Machine-learning estimates, not calculations

{"compound": "hexagonal SiC", "space_group": "P6_3mc", "system": "vacancy-assisted diffusion of substitutional Zr on C sites, 4H, doubly negative", "method": "ML-HSE", "migration barrier [eV]": 4.92}
{"compound": "ZnTe", "system": "interstitial C (C_i) diffusion, net charge 0", "method": "ML-estimated r²SCAN", "migration barrier [eV]": 0.61}
{"compound": "TiC", "space_group": "Fm-3m", "system": "Ge migration by the vacancy mechanism, rock-salt, on Ti's site, paired with a vacancy of Ti", "method": "ML-predicted r²SCAN", "migration barrier [eV]": 4.38}
{"compound": "tetragonal SnO2", "space_group": "P4_2/mnm", "system": "interstitial Mo (Mo_i) diffusion, rutile, singly positive", "method": "ML-estimated r²SCAN", "migration barrier [eV]": 1.06}
{"compound": "GeO2", "space_group": "P42/mnm", "system": "Ca migration by the interstitial mechanism, rutile, charge +2", "method": "ML-r²SCAN", "migration barrier [eV]": 0.43}
{"compound": "hexagonal BeO", "space_group": "P6_3mc", "system": "interstitial Ge (Ge_i) diffusion, wurtzite, net charge +4", "method": "surrogate r²SCAN", "migration barrier [eV]": 2.64}
{"compound": "Si", "system": "vacancy-assisted diffusion of substitutional N on Si sites, doubly negative", "method": "ML-predicted r²SCAN", "migration barrier [eV]": 2.7}
{"compound": "BAs", "space_group": "F-43m", "system": "C migration by the vacancy mechanism, zinc-blende, on B's site, paired with a vacancy of B, charge 0", "method": "surrogate r²SCAN", "migration barrier [eV]": 3.28}
{"compound": "ZrO2", "space_group": "P21/c", "system": "Zn migration by the vacancy mechanism, monoclinic, on Zr's site, paired with a vacancy of Zr, charge -4", "method": "ML-estimated r²SCAN", "migration barrier [eV]": 2.59}
{"compound": "monoclinic HfZrO4", "space_group": "Pc", "system": "interstitial Ca (Ca_i) diffusion, ordered ferroelectric, doubly positive", "method": "estimated HSE", "migration barrier [eV]": 2.1}
{"compound": "monoclinic Al2O3", "space_group": "C2/m", "system": "interstitial Sb (Sb_i) diffusion, θ-phase, singly positive", "method": "surrogate HSE", "migration barrier [eV]": 0.5}